Estimates, from a fitted model

# ML-estimated forbidden gap [electron volts]; ML-estimated shear modulus [GPa]
ZnIn2S3.7Te0.3 = 2.43, 21.4
Sc2Si0.08Sn0.92Te4 = 0.41, 22.9
KSnAgTe3 = 0.77, 9.6
KAg2YS3 = 2.44, 22.8
InP0.94Sb0.06 = 1.21, 32.6
BiOCl0.09Br0.91 = 2.75, 22.9
Cu3As2H16O16 (C2/m, monoclinic) = 3.43, 21.4
Si0.0531C0.0059Ge0.926Ga0.015 = 0.67, 46.1
Cu3AgSn2O6 = 1.90, 34.2
YbV6Co7O24 = 1.98, 47.6
BaZn4Se4S = 2.65, 26.0
LaBr0.4I0.6Se = 2.83, 17.9
Tl2SnAs1.84Sb0.16S6 = 1.70, 12.9
GeO0.03S0.97 = 1.62, 22.1
Sr10GaAgSe11S = 2.64, 24.2
RbAlGe3Se8 = 2.28, 12.7
Zn2NiB2Se2O10 = 4.17, 37.3
SrHf0.9Ti0.1O3 = 4.82, 99
Cs2ZrBr2Cl4 = 4.05, 7.6
Cu0.1HfSe1.94S0.06 = 1.04, 25.3
Co2BaO4 = 1.22, 37.2
Ta6VBr3O25 = 3.34, 37.6
Fe0.153Eu0.017ZrSe2 (P-3m1, trigonal) = 0.53, 25.3
Ag0.99Cs0.01AlO2 = 3.21, 66
ordered TlSe0.5S1.5 = 1.69, 11.5
LiSm2TaO6 = 4.63, 64
Sm3MgAlS7 = 2.85, 34.2
K4V2S11 (Pca21) = 1.81, 9.0
NaYSCl4 (I-4, tetragonal) = 3.35, 9.1
Sb1.9Bi0.1Se3 = 1.05, 15.1
TlCdRe2MoO10 = 2.57, 20.7
CaMnH8.8Sn0.2 = 2.69, 26.1